Y6Al3InO15 in R-3, Al interstitial, optimal growth conditions for forming the defect | ML-r2SCAN with HSE06 band edges (remark: further charges may be stable) | formation energy with Fermi level in mid gap 3.66 eV
ZrN (110) with a Cu3Au (111) overlayer | ML-r2SCAN+rVV10 (remark: this method failed a lab check) | work of separation 2.79 J/m²